tetragonal LiN₂Sb in I4̄2d was studied in ML-r2SCAN+rVV10, where its bulk modulus equals 91 GPa.

La6MnSb16 in Imm2 was studied in ML-r2SCAN+rVV10, where its bulk modulus equals 57 GPa.

La2GeTe in C2/m was studied in ML-r2SCAN+rVV10, where its bulk modulus equals 56 GPa.

Within ML-r²SCAN, BaZn2FeAl in I4mm is found to have a bulk modulus of 49.3 GPa.

ZrTiSnO6 in P42nm was studied in ML-r2SCAN+rVV10, where its bulk modulus equals 219 GPa.

Within ML-r²SCAN, Nb23In6 in Fm-3m is found to have a bulk modulus of 159 GPa.

tetragonal Cu₃GePt₄ in I4/mmm was studied in ML-r²SCAN, where its bulk modulus equals 213 GPa.

Within ML-r²SCAN, cubic calcium pyroniobate (Ca₂Nb₂O₇) in Fd3̄m is found to have a bulk modulus of 164 GPa.

monoclinic P₈Si₅Sr₂ in Cc was studied in ML-r2SCAN+rVV10, where its bulk modulus equals 65 GPa.

Within ML-r²SCAN, orthorhombic Ni₃Pt₈Sr in P222₁ is found to have a bulk modulus of 190 GPa.

tetragonal Hf₂NiRuSb₂ in I4̄2d was studied in ML-r²SCAN, where its bulk modulus equals 149 GPa.

trigonal Al₂GeSiTe₆ in P31m was studied in ML-r2SCAN+rVV10, where its bulk modulus equals 26.9 GPa.

monoclinic AuBa₁₂Pt₅ in C2/m was studied in ML-r2SCAN+rVV10, where its bulk modulus equals 14.7 GPa.

Within ML-r²SCAN, tetragonal CaScSe₂ in P4/nmm is found to have a bulk modulus of 68 GPa.

Within ML-r²SCAN, hexagonal Er₂Nb₃Si₄ in P6̄2c is found to have a bulk modulus of 146 GPa.

Within ML-r²SCAN, LaYFeAlS6 in P21 is found to have a bulk modulus of 72 GPa.

Within ML-r2SCAN+U, orthorhombic La₄O₈Pt in Cmmm is found to have a bulk modulus of 127 GPa.

Within ML-r2SCAN+rVV10, monoclinic Br₆InK₃Na₂ in C2/m is found to have a bulk modulus of 18.9 GPa.

tetragonal HgLiO₄Ta in I4̄ was studied in ML-r2SCAN+rVV10, where its bulk modulus equals 54 GPa.

orthorhombic Bi₂GaIn₅ in Pbam was studied in ML-r2SCAN+rVV10, where its bulk modulus equals 45.3 GPa.

monoclinic BeNY₃ in Pm was studied in ML-r²SCAN, where its bulk modulus equals 71 GPa.

orthorhombic AlAs₃Ba₃ in Cmce was studied in ML-r2SCAN+rVV10, where its bulk modulus equals 40.4 GPa.

Within ML-r²SCAN, tetragonal CuSi₂V₅ in P4̄m2 is found to have a bulk modulus of 192 GPa.

monoclinic LaP₂Pd₃ in C2/m was studied in ML-r²SCAN, where its bulk modulus equals 135 GPa.